Crystal, Symmetry, Method, Effective mass of holes [mₑ]
orthorhombic CrInO3F12, "Imma, #74", ML-r²SCAN, 19.3